1. amorphous silicon-selenium (31 at.% Si and 69 at.% Se): ML-r2SCAN+rVV10 (remark: a learned potential made the glass) Young's modulus of elasticity 12.2 GPa
2. YZrSi (space group No. 139): ML-PBEsol formation energy -0.66 eV atom⁻¹
3. a-Si19.9Al15.3Sc3.1O50.6N11.1: ML-r²SCAN (remark: a learned potential made the glass) energy of formation -2.67 eV atom⁻¹
4. β-Ga2O3(-201) with an Au2Ga overlayer: ML-r2SCAN with HSE06 band edges (remark: this method failed a lab check) n-type Schottky barrier 0.51 eV
5. Ba2Lu2O5 (space group No. 46): ML-HSE06 total (electronic + ionic) dielectric constant 15.8
6. Ca2YAl2Ga6Cu2 (space group No. 119): ML-r²SCAN estimated E_gap 0.00 eV
7. Sr3Tm2Si5 (101) surface (space group No. 71): ML-r²SCAN E_vac − EF 2.83 eV
8. NaSrO3 (space group No. 148): ML-HSE06 estimated E_gap 4.63 eV